* Cl$_{5}$CsSr$_{2}$ [Immm]: ML-r²SCAN+rVV10 m$_{e}$* 0.6 m0